molybdenum in Im-3m, P in dilute solid solution
functional: ML-r2SCAN meta-GGA
solution energy referenced to the solute's elemental chemical potential: -0.04 eV

BN(110) (F-43m)/GeAsSe(001) (Pnna) stack
functional: ML-r2SCAN+rVV10 with HSE06 band edges
valence band lineup (BN measured from GeAsSe): -1.68 eV

InGaAs (In fraction 0.0625)/InAlP (In fraction 0.125), coherently strained to (001)-oriented AlP
functional: ML-HSE06 + SOC
remark: this method failed a lab check
conduction band lineup (In0.125Al0.875P measured from In0.0625Ga0.9375As): -0.36 eV

InAlP (In fraction 0.25)/GaP, coherently strained to (001)-oriented Al0.1875Ga0.8125P
functional: ML-HSE06 + SOC
remark: this method failed a lab check
valence band lineup (In0.25Al0.75P measured from GaP): -0.30 eV

Pd5As3 in I4/mcm
functional: ML-r2SCAN+rVV10
bulk modulus B: 149 GPa

LaRh(010) (Cmcm) deposited on HgF2(111) (Fm-3m), fit 2
functional: ML-r2SCAN+rVV10 with HSE06 band edges
remark: this method failed a lab check
electron injection barrier: -0.28 eV

PtTbGe2 in Immm
functional: ML-r2SCAN meta-GGA
ħω_p: 3.39 eV

ZrAg2Cs2O4 in C222
functional: ML-HSE06 hybrid DFT
estimated E_gap: 3.34 eV

Ir3Y(100) slab in Pbcm
functional: ML-r2SCAN meta-GGA
surface energy per unit area: 2.13 J m-2

Y4MgAgSn2 in R-3m
functional: ML-r2SCAN meta-GGA
estimated E_gap: 0.00 eV

ScB12 on 4H-SiC(0001)
functional: ML-r2SCAN meta-GGA
specific interfacial energy: 1.36 J m-2

ZnF2(100) (P4_2/mnm)/LaCuO2(01-12) (R-3m) stack
functional: ML-r2SCAN+rVV10 with HSE06 band edges
valence band lineup (ZnF2 measured from LaCuO2): -3.30 eV

Ba3B2S6 in C2/m
functional: ML-r2SCAN+rVV10
conduction-band effective mass: 1.05 m_e

Sn(100) (I4_1/amd)/Ta2Te3(20-1) (C2/m), fit 2
functional: ML-r2SCAN+rVV10
remark: this method failed a lab check
work of separation (WoS): 0.43 J m-2

Ga0.46Si0.39La0.15O1.695 glass
functional: an ML model of a learned potential
ρ: 3.74 g/cm³

Si0.86Mg0.14OxNy glass (N/(N+O) = 0.32)
functional: ML-r2SCAN+rVV10
remark: a learned potential made the glass
E-modulus: 124 GPa